Estimates, from a fitted model

For each compound: ML-estimated bandgap [electron-volts]; ML-estimated dielectric constant ε_∞
LiNd2TaO6 4.58 4.31
Zn0.05Mg0.95O 7.34 3.01
InHg4As3.17Br2.83 1.66 7.8
BTe0.06P0.94 2.11 8.7
Ge3SFO4 4.20 3.24
In0.69Ga0.31P 1.72 9.3
Cd0.31Mg0.69S 3.91 4.15
TeMo3S7I6 [P2_1/c, no. 14] 1.30 6.9
Rb2AgSbBr6 2.14 4.75
Cs2Cd0.4Hg5.6S7 1.68 5.9
SmAgS2 [P21/c] 2.11 7.3
ZnMn2O3.9Sb0.1 [I4_1/amd, no. 141] 2.16 4.66
O7Sb2WZn 3.28 4.66
LaAgCd0.96Hg0.04As2 [P3m1, no. 156] 0.54 14.2
Si0.96Ge0.04O2 8.28 2.35
Ba2.4Hg0.6LaScS6 [R-3c, no. 167] 2.54 5.8